Approximate values from a learned model for known or invented materials:

formula & symmetry & system & functional & ionization energy [eV] \\
\hline
BaCu2F8 & I422 & (001) surface, from the bulk band edges & ML-HSE06 & 10.84 \\
(001) monoclinic SrGeS$_3$ surface & #12 & from the bulk band edges & ML-r2SCAN+rVV10 & 5.19 \\
(001) orthorhombic La$_2$AlWN$_5$ surface & #19 & from the bulk band edges & ML-r2SCAN & 4.51 \\
(102) tetragonal GdY$_2$O$_4$I surface & #123 & from the bulk band edges & ML-HSE06 & 5.68 \\
(310) tetragonal SrTiO$_3$ surface & #87 & from the bulk band edges & ML-r2SCAN+U & 6.51 \\
(011) orthorhombic KPO$_3$ surface & #19 & from the bulk band edges & ML-r2SCAN & 6.24 \\
(110) orthorhombic TlHgGaS$_3$ surface & #64 & from the bulk band edges & ML-HSE06 & 5.78 \\
(101) monoclinic Bi$_2$Hg$_3$S$_2$Cl$_8$ surface & #12 & from the bulk band edges & ML-r2SCAN+rVV10 & 7.19 \\
(210) tetragonal HfV$_2$O$_6$ surface & #136 & from the bulk band edges & ML-HSE06 & 7.05 \\
Sr3Si2As4 & C2/c & (010) surface, from the bulk band edges & ML-r2SCAN & 3.87 \\
(211) tetragonal Na$_3$MgH$_5$ surface & #140 & from the bulk band edges & ML-r2SCAN & 4.53 \\
Co3Cr4(VO4)6 & P-1 & (001) surface, from the bulk band edges & ML-r2SCAN+U & 5.81 \\
BaSr3Zn2F12 & Cm & (001) surface, from the bulk band edges & ML-HSE06 & 8.05 \\
(110) tetragonal CsMgAs surface & #129 & from the bulk band edges & ML-HSE06 & 3.00 \\
BaMgSiO4 & Pnma & (100) surface, from the bulk band edges & ML-r2SCAN & 4.53 \\
LaCrO3 & Pnma & (100) surface, from the bulk band edges & ML-r2SCAN+U & 5.36 \\